Approximate values from a learned model for known or invented materials

| Crystal | Space group | Functional | Hole effective mass mp* [m_0] |
|---|---|---|---|
| SnAuYSe₃ | Pnma | ML-r2SCAN+rVV10 | 0.49 |
| Mg₃SiS₆ | P1 | ML-r2SCAN+U | 2.73 |
| MoWV₄Sn₂Sr₂O₂₂ | P1 | ML-r²SCAN | 9.0 |
| InY₃Na₄O₈ | R3̄m | ML-r²SCAN | 3.10 |
| W₂In₂NaRbSe₄S₄ | P1 | ML-r2SCAN+rVV10 | 1.80 |
| AuRb₂NF₈ | R3 | ML-r²SCAN | 22.0 |
| AgInSe2O6 | C2/c | ML-r²SCAN | 8.1 |
| TaAlCa₂O₆ | C2/m | ML-r²SCAN | 1.83 |